Estimated by a model fitted to DFT

1. hexagonal La2O3, Hf on the La site next to S on the O site: surrogate HSE06 energy gain upon Hf_La(+1) + S_O(+2) → Hf_La–S_O(+3) 0.51 eV
2. 4H-SiC (P63mc), Au replacing a Si atom next to Te on the C site: ML-predicted HSE06 stabilization energy of the pair in Au_Si(-2) + Te_C(+2) → Au_Si–Te_C(0) 2.89 eV
3. CdTe (F-43m), migration of interstitial Ca, zinc-blende, charge +2: ML-r2SCAN energy barrier for diffusion (excluding formation) 0.94 eV
4. polar orthorhombic HfO2, Fe on Hf's site next to K on Hf's site: ML-estimated HSE06 (remark: shallow levels aren't counted) position of the -3/-4 level above the VBM 2.28 eV
5. HfZrO4 (Pc), nearest-neighbour pair of one Al atom in place of a host Zr atom and the Zn-on-Hf substitution, an ordered alloy: ML-estimated HSE06 binding energy (attraction positive) for Al_Zr(0) + Zn_Hf(+1) → Al_Zr–Zn_Hf(+1) 1.11 eV
6. β-Ga2O3, Mg_Ga-P_Ga pair: surrogate HSE06 binding energy (positive if they attract) (Mg_Ga(-1) + P_Ga(0) → Mg_Ga–P_Ga(-1)) 0.25 eV
7. Y3Al5O12 (Ia-3d), 0 state of C interstitial, garnet: ML-r2SCAN diffusion barrier 1.7 eV
8. GaN (gallium nitride), Li at an interstitial site complexed with vanadium at an interstitial site: ML-HSE06 association energy (energy released on pairing) for Li_i^+ + vanadium_i^+ ⇌ (Li_i-vanadium_i)^2+ -0.1 eV
9. rock-salt MgO, substitutional Ge on the Mg sublattice diffusing with a Mg vacancy in the 0 charge state: ML-predicted HSE06 migration barrier 2.47 eV
10. baddeleyite (ZrO2), nearest-neighbor pair of Si replacing an O atom and Fe on the Zr site: ML-estimated HSE06 binding energy (positive if they attract) (between neutral defects) 3.85 eV
11. YOF (R-3m), interstitial Mn with charge 0, rhombohedral: ML-predicted HSE06 kinetic barrier to long-range diffusion 1.71 eV
12. ZnTe (F-43m), F on the Te site paired with a Te vacancy with charge +3, zinc-blende: surrogate r2SCAN diffusion barrier 1.39 eV
13. ZrSiO4 (I41/amd), migration of interstitial silver, zircon-type, charge +2: estimated HSE06 hopping barrier for long-range diffusion 0.27 eV
14. α-Al2O3, substitutional Li on the Al site adjacent to the C_i defect: ML-predicted HSE06 association energy for Li_Al(-2) + C_i(-2) → Li_Al–C_i(-4) -1.12 eV
15. germanium, Si in interstitial configuration in the +2 charge state: ML-r2SCAN migration enthalpy 0.98 eV
16. α-quartz SiO2, P on Si's site next to Sr on Si's site: ML-estimated HSE06 binding energy (positive if they attract) (P_Si(+1) + Sr_Si(0) → P_Si–Sr_Si(+1)) 1.19 eV